Machine-learning estimates, not calculations

estimated HSE06 predicts that the Ga_Hf-Cu_i pair in Hf0.5Zr0.5O2 in hafnia's polar orthorhombic form, with Hf and Zr in alternate (001) planes has a stabilization energy of the pair in Ga_Hf(0) + Cu_i(+2) → Ga_Hf–Cu_i(+2) of 0.93 eV.